{"compound": "Cs1 K1 O1", "space_group": "No. 139", "method": "ML-r²SCAN", "band gap E_g neglecting spin-orbit coupling (r2SCAN) [eV]": 1.90}
{"compound": "Ge1 S3 Tl2", "space_group": "No. 2", "method": "ML-r²SCAN", "band gap E_g neglecting spin-orbit coupling (r2SCAN) [eV]": 1.85}